Estimates for ideal, clean interfaces

| formula | functional | remark | work of separation [J/m²] |
|---|---|---|---|
| Fm-3m NbN(100) on Fm-3m HoN(100) | estimated r²SCAN+rVV10 | this method failed a lab check: work of separation | 1.5 |